Learned estimates of DFT results for real and hypothetical materials (not calculations)

1. Sr2InAlO5 (P-1): ML-r2SCAN estimated band gap volume deformation potential -4.9 eV
2. Na2CrO4 (Fddd): ML-r2SCAN estimated band gap volume deformation potential 0.4 eV
3. YVOSe3 (P1): ML-r2SCAN estimated band gap volume deformation potential 1.8 eV
4. Rb3BeF5 (I4/mcm): ML-r2SCAN estimated band gap volume deformation potential -5.4 eV
5. MnZn4O5 (P3m1): ML-r2SCAN estimated band gap volume deformation potential -0.2 eV
6. Y2CrO4 (Pca2_1): ML-r2SCAN estimated band gap volume deformation potential 2.6 eV
7. BaCaMnO4 (I4mm): ML-r2SCAN+U estimated band gap volume deformation potential -3.7 eV
8. Cu6SnO8 (Fm-3m): ML-r2SCAN estimated band gap volume deformation potential -0.5 eV